Machine-learning estimates, not calculations

Task: estimate the surrogate r2SCAN+rVV10 result for cubic Pd3Sn(100)/orthorhombic SrNbO3(010).
Answer: work of separation per unit area 2.69 J/m^2

Task: estimate the surrogate r2SCAN+rVV10 result for Im-3m W(100) on I4/mmm NbGa3(001).
Answer: work of separation per unit area 4.7 J/m^2

Task: estimate the surrogate r2SCAN+rVV10 result for cubic TaN(100)/hexagonal LiO(10-10) (remark: this method failed a lab check: work of separation).
Answer: work of separation per unit area 4.52 J/m^2

Q: What does surrogate r2SCAN+rVV10 give for P63/mmc Mg(10-10) on P-6m2 MoP(10-11)?
A: The work of separation per unit area is 2.44 J/m^2.